ML-RPBE predicts that the (0001) surface of Mg2BeZn3N4 (P-3m1) has an adsorption energy of H by RPBE of 0.21 eV.